Estimated by a model fitted to DFT

At the estimated HSE06 level, Cd on Zn's site next to interstitial Na in zinc-blende ZnSe shows a binding energy for E_F pinned at the valence band's top of 0.12 eV. According to ML-estimated HSE06, interstitial Be next to interstitial vanadium (V, which isn't a vacancy) in 4H-SiC [P63mc] (remark: shallow levels aren't counted) has a transition level below conduction band (0/-1) of 0.1 eV. At the surrogate HSE06 level, substitutional S on the O sublattice beside Al on the La site in hexagonal La2O3 (remark: shallow levels aren't counted) shows a transition level above valence band (+2/0) of 2.12 eV. According to ML-estimated HSE06, the nearest-neighbour configuration of Sc on the Hf sublattice and a single N atom replacing O in monoclinic HfO2 has a binding energy associated with N_O(+4) + Sc_Hf(-1) → N_O–Sc_Hf(+3) of 1.47 eV.